triclinic Ba3SrNi2Te2O12(01-1) surface [No. 1], from the bulk band edges by ML-HSE -> E_vac − E_VBM 5.6 eV
amorphous Ti42Ta26Al21Nb11 oxide by ML-r2SCAN with HSE06's shift (remark: a learned potential made the glass; this method failed a lab check) -> estimated Eg (Tauc) 4.2 eV
La5Ni2Sn [I4/mcm] by ML-r²SCAN -> plasma energy 2.2 eV
tetragonal La2Nb3AlZnAg3 [No. 111] by ML-r²SCAN -> plasma energy 3.1 eV